Learned estimates of DFT results for materials that may not exist (not first-principles results)

We ran ML-r2SCAN+rVV10 on FrCuThTe3 (Cmcm) and found that its static dielectric constant κ is 12.6.
We ran ML-HSE06 + SOC on AlAs0.9375P0.0625/ZnS0.25Se0.75 on GaAs(001) (remark: this method failed a lab check) and found that its conduction band lineup (second layer measured from the first layer) is -0.11 eV.